Estimates, from a fitted model

For each compound: ML-estimated bandgap [eV]; ML-estimated volume per atom [Å³]; ML-estimated high-frequency dielectric constant
Cs1.92Na0.08AgBiCl6: 2.73 31.4 3.9
CsTi0.38W1.62O6 (Fd-3m, #227): 3.38 15.36 4.2
SbSe0.96S0.04I: 1.65 31.2 11
AgGa3K2Se6: 1.94 27.3 5.3
Mn2Ce2Te2O3: 1.41 19.64 7.2
Rb2FeSi0.04Ge2.96Se8: 1.82 28.9 5.5
CuSiAgHgSe4 (I-4, #82): 1.18 23.6 9
Sr3LaP0.06Nb2.94O12: 4.22 13.78 4.3
B1.9Fe0.1O3: 3.50 9.83 2.6
InAgSr2Se4: 1.77 27.1 6.2
InCrS3: 1.19 19.48 8
RbBa2IO6: 3.59 16.72 3.4
Hg2BiInS5: 1.78 23.7 9
Rb2S2.94Te0.06: 2.17 30.9 3.6
Nd3.96Sm0.04GeO8: 4.79 14.85 4.0
ordered K0.5Li1.5HfGe6S15 (P6/mcc, #192): 2.84 23.9 5.1
SnSmKS4 (P21, #4): 2.55 27.1 5.0
K2SrPbS4: 2.36 27.6 4.7
Ta2CuO6: 2.59 11.36 5.1
NbYbS4: 1.89 21.2 9
Sm0.9Pr2.1FeO6: 2.20 13.44 4.8
SbBr: 1.12 32.9 8
NaNd1.8Sm0.2HO3: 4.01 14.08 4.2
NaHSO3: 6.49 12.10 2.4
RbP0.95Ga0.05Se6: 2.10 29.1 5.7
SnFeNa2Se4: 1.28 26.6 5.8
AsNO: 3.57 14.89 4.0
PbBi2Se6: 0.56 27.5 17
Mo2Lu2Se6S: 0.95 22.3 10
CsZr0.36Mo1.64O6: 3.24 17.85 3.6
GeV2O6: 1.16 9.91 6.0
PtSeS: 0.85 19.34 16